- V$_{3}$Ge/InP(001) Schottky junction: ML-r²SCAN with HSE06 band edges (remark: this method failed a lab check) electron barrier 0.42 eV
- Mg$_{11}$O$_{26}$V$_{6}$ [P$\bar{1}$]: ML-r²SCAN+U and HSE06 electronic permittivity 3.32
- non-crystalline Ag$_{11}$Ge$_{5}$O$_{75}$Sb$_{9}$: ML-r²SCAN+rVV10 (remark: a learned potential made the glass) Young's modulus 56 GPa
- Br$_{2}$Eu$_{2}$O$_{3}$S$_{3}$Ti$_{2}$ [P1]: ML-r²SCAN shear modulus 21.6 GPa
- La$_{3}$Se$_{4}$/diamond(001) Schottky junction: ML-r²SCAN interface energy 4.36 J/m²
- (11$\bar{2}$3) B$_{6}$TaTi$_{2}$ surface [R$\bar{3}$m]: ML-RPBE adsorption energy of N by RPBE -1.06 eV
- Au$_{2}$RhTa [I$\bar{4}$m2]: ML-r²SCAN bulk modulus 223 GPa
- Mg$_{2}$Sb$_{2}$Sr$_{7}$Te$_{6}$ [P$\bar{3}$m1]: ML-r²SCAN+rVV10 energy of formation -1.68 eV/atom
- amorphous As84La16 oxide: ML-r²SCAN (remark: a learned potential made the glass) formation energy -2.08 eV/atom
- Pt$_{5}$Ga$_{3}$/4H-SiC(000$\bar{1}$) Schottky junction: ML-r²SCAN interface energy 0.75 J/m²
- CaGe$_{2}$InPt$_{5}$ [Pm$\bar{3}$m]: ML-r²SCAN bulk modulus 148 GPa
- amorphous As54Al46 oxynitride with 28% N: ML-HSE06 (remark: a learned potential made the glass) estimated gap with tail states 3.65 eV